NaCu15ZnBe7Si8Te32 in P1, No. 1 by ML-DFT (r2SCAN) => predicted electronic band gap 0.76 eV
Si3ZrN in Cm, No. 8 by ML-DFT-PBEsol => bulk resistivity at room temperature 33.5 μΩ-cm
Cu2BiSiSe3S in Cm, No. 8, Cu monovacancy, in the growth that favours it most by ML-r2SCAN+rVV10 with HSE06 band edges (remark: further charges may be stable) => defect formation energy with EF halfway between the VBM and CBM 0.04 eV
Ru (0001)/BaSO4 (001) (baryte type) by ML-r2SCAN+rVV10 with HSE06 band edges => n-type Schottky barrier height 3.98 eV
Rb2Ga2O(BO3)2(001) in P21/c, No. 14 by ML-DFT (r2SCAN) => surface energy 0.60 J/m²
YMnO3(001) in Pnma, No. 62 by ML-r2SCAN+U => ionization potential (IP) 4.88 eV
Ga4SiC4 in P63mc, No. 186, Ga–Si exchange defect, charge: 0 by ML-DFT (r2SCAN) => formation energy of a close antisite pair -0.54 eV
a-SiO2/a-HfO2 interface with SrO_x interlayer (Sr dose 3.6×10¹⁴ cm⁻²) by ML-DFT (r2SCAN) (remark: a learned potential made the glass; this method failed a lab check; the HfO2 is largely crystalline) => change in threshold voltage -1.148 V